Surrogate-model predictions

compound & theory & remark & work of separation [J m⁻²] \\
\hline
Sc$_{3}$InN (100)/LaSn$_{3}$ (100) interface & ML-predicted r2SCAN+rVV10 & - & 2.12 \\
F-43m TiCoSb(100) on Pnnm OsP2(101) & ML-predicted r2SCAN+rVV10 & - & 3.21 \\
Fm-3m InTe(100) on P63/mmc Tc(10-10) & ML-predicted r2SCAN+rVV10 & - & 2.15 \\
Fe (110) deposited on TiSi$_{2}$ (010) (C54 structure) & ML-predicted r2SCAN+rVV10 & this method has passed no lab check, and failed one on pairs that react & 4.05 \\
C2 Ni5Ge3(100) on F-43m ErAuSn(110) & ML-predicted r2SCAN+rVV10 & this method failed a lab check: work of separation & 2.82 \\
Cr$_{5}$B$_{3}$ (112)/ThNi$_{2}$ (10$\bar{1}$0) interface & ML-predicted r2SCAN+rVV10 & - & 5.19 \\
V$_{2}$AlC (0001)/MgBe$_{2}$N$_{2}$ (0001) interface & ML-predicted r2SCAN+rVV10 & this method failed a lab check: work of separation & 3.92 \\
Pa-3 PdAs2(110) on I-42m Cu2ZnSiTe4(110) & ML-predicted r2SCAN+rVV10 & this method failed a lab check: work of separation & 0.87 \\
P63/mmc NiAs(10-10) on Pm-3n Nb3Sn(100) & ML-predicted r2SCAN+rVV10 & - & 3.23 \\
R-3m Sb(01-15) on Fm-3m K2Pt(110) & ML-predicted r2SCAN+rVV10 & this method failed a lab check: work of separation & 0.88 \\
YIr$_{2}$ (111)/ZrB$_{2}$ (0001) interface & ML-predicted r2SCAN+rVV10 & - & 5.53 \\
Ibam V6Si5(110) on Pnma Pt2Ge3(100) & ML-predicted r2SCAN+rVV10 & - & 3.11 \\
IrGe$_{4}$ (10$\bar{1}$1)/LaMg$_{2}$ (100) interface & ML-predicted r2SCAN+rVV10 & - & 2.6 \\
RuAl (110)/B$_{6}$P (10$\bar{1}$1) interface & ML-predicted r2SCAN+rVV10 & this method failed a lab check: work of separation & 4.51 \\
NbIr$_{3}$ (111)/Ir (111) interface & ML-predicted r2SCAN+rVV10 & - & 6.05 \\
La$_{2}$Hf$_{2}$O$_{7}$ (110)/CaTiO$_{3}$ (001) interface & ML-predicted r2SCAN+rVV10 & - & 0.93 \\
Pt$_{2}$B (0001)/SrGeTeO$_{6}$ (0001) interface & ML-predicted r2SCAN+rVV10 & this method failed a lab check: work of separation & 0.71 \\
Fddd RuAl2(111) on Cmcm DyCl3(001) & ML-predicted r2SCAN+rVV10 & - & 0.7 \\
Cmcm TaB(010) on Fm-3m KI(100) & ML-predicted r2SCAN+rVV10 & this method failed a lab check: work of separation & 0.53 \\
Cu (111)/NbC (100) interface & ML-predicted r2SCAN+rVV10 & - & 2.35 \\
Mo$_{2}$C (111)/Os (0001) interface & ML-predicted r2SCAN+rVV10 & - & 4.72 \\
ZrRh$_{3}$ (111)/InSbS$_{3}$ (001) interface & ML-predicted r2SCAN+rVV10 & this method failed a lab check: work of separation & 2.15 \\
cubic SrZrO$_{3}$ (110)/RbSmS$_{2}$ (10$\bar{1}$4) interface & ML-predicted r2SCAN+rVV10 & - & 0.9 \\
Au (100)/Ti$_{2}$N (111) interface & ML-predicted r2SCAN+rVV10 & - & 3.79 \\
HfMo$_{2}$ (100)/KGa$_{3}$ (112) interface & ML-predicted r2SCAN+rVV10 & this method failed a lab check: work of separation & 2.81 \\
Ni(111) on Ti-ended CaTiO3(010) (orthorhombic perovskite structure) & ML-predicted r2SCAN+rVV10 & this method failed a lab check: a work of adhesion's change between two substrates & 1.52 \\
CoAl (110) deposited on ZnO (11$\bar{2}$0) (wurtzite structure) & ML-predicted r2SCAN+rVV10 & this method failed a lab check: a work of adhesion's change between two substrates & 1.64 \\
LaSe (100)/YN (100) interface & ML-predicted r2SCAN+rVV10 & this method failed a lab check: work of separation & 0.83 \\
Pt$_{5}$Se$_{4}$ (001)/BaNbO$_{3}$ (110) interface & ML-predicted r2SCAN+rVV10 & - & 1.02 \\
Ta(110) on TiSi(001) (FeB structure) & ML-predicted r2SCAN+rVV10 & this method has passed no lab check, and failed one on pairs that react & 3.9 \\
fcc Co (111)/Pt (111) interface & ML-predicted r2SCAN+rVV10 & - & 4.58 \\
Fm-3m Yb(111) on Pm-3m YPt3(111) & ML-predicted r2SCAN+rVV10 & - & 3.08 \\